Surrogate-model predictions

Compound; Space group; Case; Theory; Remark; Result
β-Ga2O3; C2/m; C atom occupying an O site paired with N in place of one O atom; ML-estimated HSE06; shallow levels aren't counted; location of ε(+3/+1) above the valence band edge 2.63 eV
α-Al2O3; -; nearest-neighbor pair of the oxygen vacancy and lithium substituting for aluminum; estimated HSE06; -; binding energy (positive if they attract) (Li_Al(0) + v_O(+2) → Li_Al–v_O(+2)) 1.29 eV
polar orthorhombic HfO2; -; Si on the O site beside a La atom occupying a Hf site; surrogate HSE06; shallow levels aren't counted; transition level above valence band (+3/+1) 2.94 eV
4H-SiC; P63mc; nearest-neighbour pair of one Al atom in place of a host C atom and the Al_Si substitutional defect; ML-estimated HSE06; -; binding energy (attraction positive) for Al_C(0) + Al_Si(-1) → Al_C–Al_Si(-1) 0.22 eV
ZB InP; -; 1NN complex of a single Be atom replacing In with the La_In substitutional defect; estimated HSE06; -; binding energy (positive if they attract) (between neutral defects) 0.2 eV
monoclinic ZrO2; P21/c; F on O's site next to interstitial C; ML-HSE06; -; association energy for F_O(+1) + C_i(+4) → F_O–C_i(+5) -0.62 eV
hexagonal La2O3; -; Hf_La-Mg_La complex; ML-HSE06; shallow levels aren't counted; thermodynamic 0/-2 level above the valence band 4.96 eV